Values estimated by a neural network for materials that may not exist

Sc3Ga4S (P-6m2); ML-r²SCAN; bulk modulus: 88 GPa